Surrogate-model predictions

formula; method; remark; result
PdAs₂ (100) [Pa3̄]/Co (101̄0) [P6₃/mmc] stack; surrogate r2SCAN+rVV10; -; work per unit area to separate the interface into two free surfaces 2.46 J m⁻²
RhSi (110)–Pd (111) interface; surrogate r2SCAN+rVV10; this method has passed no lab check, and failed one on pairs that react; reversible work per unit area to separate the interface into two free surfaces 3.82 J m⁻²
Mo₂N (100)–Pb (111) interface; surrogate r2SCAN+rVV10; this method has passed no lab check, and failed one on pairs that react; reversible work per unit area to separate the interface into two free surfaces 1.73 J m⁻²
Pm-3m YZn(110) on Cmcm Ta3N5(110); surrogate r2SCAN+rVV10; this method failed a lab check: work of separation; work per unit area to separate the interface into two free surfaces 2.09 J m⁻²
LaRu₂ (111) [Fd3̄m]/Mg₂V₂O₇ (001) [P1̄] stack; surrogate r2SCAN+rVV10; this method failed a lab check: work of separation; work per unit area to separate the interface into two free surfaces 1.64 J m⁻²
CaCO₃ (0001) [R3̄c]/BN (0001) [P6₃/mmc] stack; surrogate r2SCAN+rVV10; -; work per unit area to separate the interface into two free surfaces 0.29 J m⁻²
BeO (101̄0) [P6₃mc]/RbTbSe₂ (101̄4) [R3̄m] stack; surrogate r2SCAN+rVV10; -; work per unit area to separate the interface into two free surfaces 0.7 J m⁻²
Sr₄As₂O (001) [I4/mmm]/KCl (100) [Fm3̄m] stack; surrogate r2SCAN+rVV10; -; work per unit area to separate the interface into two free surfaces 0.34 J m⁻²
Be (0001) [P6₃/mmc]/AuZn (110) [Pm3̄m] stack; surrogate r2SCAN+rVV10; -; work per unit area to separate the interface into two free surfaces 2.3 J m⁻²
Er (0001) [P6₃/mmc]/CoSi (111) [P2₁3] stack; surrogate r2SCAN+rVV10; -; work per unit area to separate the interface into two free surfaces 4.29 J m⁻²
SrNbO₃ (010) [Pnma]/SrZrO₃ (010) [Pnma] stack; surrogate r2SCAN+rVV10; this method failed a lab check: work of separation; work per unit area to separate the interface into two free surfaces 2.85 J m⁻²
AlAs (110) [F4̄3m]/CaMg₂Bi₂ (0001) [P3̄m1] stack; surrogate r2SCAN+rVV10; -; work per unit area to separate the interface into two free surfaces 0.82 J m⁻²
BaNbO₃ (111) [Pm3̄m]/La (0001) [P6₃/mmc] stack; surrogate r2SCAN+rVV10; -; work per unit area to separate the interface into two free surfaces 2.15 J m⁻²
YOF (0001) [R3̄m]/NaNO₃ (0001) [R3̄c] stack; surrogate r2SCAN+rVV10; -; work per unit area to separate the interface into two free surfaces 0.33 J m⁻²
AlInP₂ (001) [P4̄m2] [zincblende (100)]/PbS (100) [Fm3̄m] stack; surrogate r2SCAN+rVV10; -; work per unit area to separate the interface into two free surfaces 0.61 J m⁻²
Ba₃P₂O₈ (0001) [R3̄m]/SiO₂ (011̄1) [P3₂21] stack; surrogate r2SCAN+rVV10; -; work per unit area to separate the interface into two free surfaces 0.71 J m⁻²
NiSi (001) [Pnma]/Ba₃P₁₄ (010) [P2₁/c] stack; surrogate r2SCAN+rVV10; this method failed a lab check: work of separation; work per unit area to separate the interface into two free surfaces 1.1 J m⁻²
MgSe (100) [Fm3̄m]/Ta₂O₅ (110) [C2/c] stack; surrogate r2SCAN+rVV10; -; work per unit area to separate the interface into two free surfaces 0.8 J m⁻²
CdSnAs₂ (110) [I4̄2d]/SiC (110) [F4̄3m] stack; surrogate r2SCAN+rVV10; -; work per unit area to separate the interface into two free surfaces 1.77 J m⁻²
MgSb₂O₆ (100) [P4₂/mnm]/ThSe₂ (100) [Pnma] stack; surrogate r2SCAN+rVV10; -; work per unit area to separate the interface into two free surfaces 0.81 J m⁻²
ZrC (100) [Fm3̄m]/CuAu₃ (111) [Pm3̄m] stack; surrogate r2SCAN+rVV10; -; work per unit area to separate the interface into two free surfaces 2.18 J m⁻²
Lu (0001) [P6₃/mmc]/Zr₂Ni (110) [I4/mcm] stack; surrogate r2SCAN+rVV10; -; work per unit area to separate the interface into two free surfaces 2.97 J m⁻²
Ru (0001) [P6₃/mmc]/LaPd₃ (111) [Pm3̄m] stack; surrogate r2SCAN+rVV10; -; work per unit area to separate the interface into two free surfaces 3.33 J m⁻²
CoAl (110) [Pm3̄m]/AgBr (100) [Fm3̄m] stack; surrogate r2SCAN+rVV10; this method failed a lab check: work of separation; work per unit area to separate the interface into two free surfaces 1.11 J m⁻²